Properties predicted by machine learning for real and hypothetical materials (not simulated directly):

At the ML-r2SCAN level, HfPt2Zr2 in P4/mbm shows a C13 of 130 GPa. According to ML-r2SCAN, Al2Au4Rh8SnY3 in P-6 has a C13 of 123 GPa.